Surrogate-model predictions

| compound | system | method | remark | ε(0/-1) above the valence band maximum [eV] |
|---|---|---|---|---|
| α-quartz SiO2 | N at an O site next to a Fe atom at an interstitial site | ML-estimated HSE06 | shallow levels aren't counted | 6.01 |